Estimates for ideal, clean interfaces

tetragonal BaO2(001)/cubic SnTe(110) junction
functional: surrogate r²SCAN+rVV10
work of separation: 0.37 J/m²